Surrogate-model predictions

| Compound | Space group | Case | Functional | Remark | Result |
|---|---|---|---|---|---|
| monoclinic HfO2 | P21/c | Br on O's site next to Na on Hf's site | surrogate HSE06 | shallow levels aren't counted | transition level above valence band (+2/0) 0.9 eV |
| monoclinic ZrO$_{2}$ | P2$_{1}$/c, no. 14 | Hf–B defect pair (HfZr–BZr) | estimated HSE06 | shallow levels aren't counted | transition level above valence band (-2/-3) 5.18 eV |
| wurtzite GaN | P63mc | K on Ga's site next to Zr on Ga's site | estimated HSE06 | shallow levels aren't counted | transition level above valence band (0/-1) 0.99 eV |
| alpha-Al$_{2}$O$_{3}$ | - | O–Cl defect pair (O$_{i}$–Cl$_{i}$) | ML-HSE06 | shallow levels aren't counted | transition level above valence band (+1/0) 3.11 eV |
| α-quartz SiO2 | P3221 | As on Si's site next to Br on O's site | ML-HSE06 | shallow levels aren't counted | transition level above valence band (0/-2) 6.87 eV |
| bixbyite In$_{2}$O$_{3}$ | Ia$\bar{3}$, no. 206 | O–vacancy defect pair (O$_{i}$–V$_{In}$) | ML-HSE06 | shallow levels aren't counted | transition level above valence band (0/-1) 2.04 eV |
| 4H-SiC | P63mc | B on C's site next to interstitial N | ML-predicted HSE06 | shallow levels aren't counted | transition level above valence band (-1/-2) 2.86 eV |
| Ge | - | Na–Bi defect pair (Na$_{i}$–Bi$_{Ge}$) | ML-HSE06 | shallow levels aren't counted | transition level above valence band (+2/0) 0.58 eV |
| hexagonal GeO$_{2}$ | - | Mn–Ga defect pair (Mn$_{i}$–Ga$_{Ge}$) | estimated HSE06 | shallow levels aren't counted | transition level above valence band (+2/+1) 0.22 eV |
| AlN | - | Cl–Ca defect pair (ClN–CaAl) | surrogate HSE06 | shallow levels aren't counted | transition level above valence band (+2/+1) 0.21 eV |
| β-Si$_{3}$N$_{4}$ | P6$_{3}$/m, no. 176 | Li–Hf defect pair (LiSi–HfSi) | ML-estimated HSE06 | shallow levels aren't counted | transition level above valence band (-1/-2) 2.17 eV |
| HfZrO4 | Pc | La on Zr's site next to interstitial Be, an ordered alloy | surrogate HSE06 | shallow levels aren't counted | transition level above valence band (-1/-3) 5.36 eV |